* junction between β-(InₓGa₁₋ₓ)₂O₃ (x = 0.125) and β-Al₁.₂₅In₀.₅Ga₀.₂₅O₃ (substrate: β-Al₀.₇₅In₀.₅Ga₀.₇₅O₃(−201)): an ML model of a dielectric-dependent hybrid + spin-orbit coupling (remark: this method failed a lab check) electron barrier from the first layer into the second 0.70 eV
* RuCd (space group P6/mmm): ML-r2SCAN meta-GGA shear modulus 52 GPa
* ScSb(AlO3)2 (space group R-3): ML-r2SCAN meta-GGA estimated band gap 3.30 eV
* junction between SrZrO₃ and BaHfₓSn₁₋ₓO₃ (x = 0.75) (substrate: LaScO₃(001)): an ML model of a dielectric-dependent hybrid + spin-orbit coupling (remark: this method failed a lab check) electron barrier from the first layer into the second 0.35 eV
* Sn₂NiOsO₆ (space group P-3m1): ML-r2SCAN+U shear modulus 61 GPa
* PdSe (space group P4₂/m), neutral palladium monovacancy (VPd), Pd-rich conditions: ML-r2SCAN meta-GGA defect formation energy 2.08 eV
* junction between InₓGa₁₋ₓAs (x = 0.875) and AlAs₁₋ₓSbₓ (x = 0.9375) (substrate: In₀.₁₂₅Al₀.₈₇₅Sb(001)): ML-HSE06 + spin-orbit coupling (remark: this method failed a lab check) hole barrier from the first layer into the second -0.02 eV
* low clinoferrosilite (FeSiO₃), (10-2) face: ML-r2SCAN+U ionization potential 5.05 eV
* VOs (space group Pm-3m): ML-r2SCAN meta-GGA mean linear thermal expansion at 300 K 6.5 ppm/K
* Cu/In₂AsP(001): ML-r2SCAN meta-GGA interface energy 0.93 J/m²
* YSc₃S₆ (space group R-3): ML-r2SCAN meta-GGA bulk modulus 73 GPa
* rhombohedral Ni₃Se₂(01-12) grown on cubic LaH₂(110): ML-r2SCAN+rVV10 (remark: this method failed a lab check) work of separation 1.93 J/m²
* rhombohedral GeSb₂Te₄(0001) grown on orthorhombic CsO(010), coincidence cell 2: ML-r2SCAN+rVV10 (remark: this method failed a lab check) work of separation 0.35 J/m²
* amorphous Te56Mo26C11Si7 oxide: ML-r2SCAN+rVV10 (remark: a learned potential made the glass) density 5.12 g/cm³
* CuSbS₃(0001) surface (space group R-3): ML-r2SCAN+rVV10 ionization potential 5.95 eV
* CdMgSe₂ (space group P-4m2), selenium on the cadmium site (SeCd): ML-HSE06 hybrid DFT (remark: further charges may be stable) transition level above valence band (+1/0) 0.69 eV